Properties predicted by machine learning for real and hypothetical materials (not first-principles results).

Crystal, Symmetry, System, Theory, Remark, Result
orthorhombic CsPbBr3(010) on cubic HfO2(110), -, -, ML-r2SCAN+rVV10 with HSE06 band edges, -, valence band lineup (CsPbBr3 measured from HfO2) 2.32 eV
La12Ti5Fe3Ge6, No. 193, -, ML-PBEsol + SOC, -, ρ(300 K) 282 μΩ-cm
Sr6SnNb4O18, No. 166, Sn-on-Nb antisite defect, ML-HSE06, further charges may be stable, (-1/0) level relative to the valence band maximum 0.53 eV
GeO, No. 160, Cl substituting for O, ML-HSE06, further charges may be stable, (0/+1) level relative to the valence band maximum 1.40 eV
LiGaGe2Si5P2, No. 1, -, ML-r2SCAN+rVV10, -, shear modulus of elasticity 47.9 GPa
"Ge0.03125Si0.96875/In0.4375Ga0.5625As0.1875P0.8125 heterojunction, strained to Ge (110)", -, -, ML-HSE06 + SOC, this method failed a lab check, valence band lineup (Si0.96875Ge0.03125 measured from In0.4375Ga0.5625As0.1875P0.8125) 0.24 eV
SrMgTaN3, No. 63, -, ML-r2SCAN+rVV10, without LO-TO splitting, highest Γ-point phonon frequency 864 cm^-1
Sb2OSe2, No. 12, -, ML-HSE06, -, high-frequency dielectric constant 9.5
Sc2HgSbP2, No. 122, -, ML-r2SCAN+rVV10, -, incompressibility 77 GPa
"KSb0.5Ta0.5O3/BiSc0.75Al0.25O3 heterojunction, strained to LaGa0.5Sc0.5O3 (001)", -, -, an ML model of a dielectric-dependent hybrid + SOC, this method failed a lab check, conduction band lineup (BiAl0.25Sc0.75O3 measured from KTa0.5Sb0.5O3) -0.41 eV
Sr3Hf2O7(001) surface, No. 139, from the bulk band edges, ML-r2SCAN, -, valence band maximum below the vacuum level 4.52 eV
amorphous (Ta2O5)0.698(GeO2)0.276(Nb2O5)0.026, -, -, ML-r2SCAN+rVV10, a learned potential made the glass, gravimetric density 6.85 g cm⁻³
Zr2Zn2Sn, No. 65, -, ML-r2SCAN, -, estimated bandgap 0.00 eV
C13H9ClBr5N, No. 7, -, ML-r2SCAN+rVV10, -, hole effective mass 6.8 m_0
In3S, No. 139, -, ML-r2SCAN+rVV10, -, ΔEf -0.22 eV/atom
Sr2U2PdPtO12, P-1, -, ML-r2SCAN, -, hole effective mass 3.3 m_0
Mg5AsAt2Br5, No. 10, -, ML-r2SCAN+rVV10, without LO-TO splitting, highest Γ-point phonon frequency 320 cm^-1
Sr2Nb2S7, No. 2, -, ML-r2SCAN, -, high-frequency dielectric constant 6.09
CSb2O5, No. 1, -, ML-r2SCAN+rVV10, -, hole effective mass 1.69 m_0
gamma-Sr2GeSe4, -, -, ML-r2SCAN and r2SCAN+rVV10, -, high-frequency dielectric constant 5.51
GeGd2Te4(001) surface, No. 10, -, ML-r2SCAN+rVV10, -, valence band maximum below the vacuum level 5.20 eV
NaMnO2, Cmcm, (010) surface, ML-r2SCAN+U, -, valence band maximum below the vacuum level 3.34 eV
CrS2IO8, No. 12, -, ML-r2SCAN+U and HSE06, -, εs 8.1
Dion–Jacobson layered perovskite RbCa2Nb3O10, -, -, ML-HSE06, -, high-frequency dielectric constant 3.87
TiAg/ZrO2 interface, -, -, ML-r2SCAN, a learned potential made the glass; this method failed a lab check, gate electrode EWF 3.77 eV
SrCo3(PO4)3(101) surface, No. 74, -, ML-r2SCAN, -, specific surface energy 0.92 J m-2
VSi(BO3)2, No. 148, -, ML-r2SCAN+U and HSE06, -, high-frequency dielectric constant 3.24
Cu(111) coating on LiGaO2(100), -, -, ML-r2SCAN+rVV10 with HSE06 band edges, -, electron Schottky barrier 1.95 eV
V5W4Mo, No. 123, -, ML-r2SCAN, -, shear modulus of elasticity 63 GPa
Nb5Ga2P(101) surface, No. 140, -, ML-r2SCAN, -, work function 3.98 eV
B2W3O12, C2/c, -, ML-r2SCAN, -, hole effective mass 5.2 m_0
Tl2Cu2HfS4, No. 12, temperature: 300, ML-r2SCAN, -, "isotope-pure κph at T = 300 K, averaged over directions (BTE, r2SCAN) 0.78 W/m-K"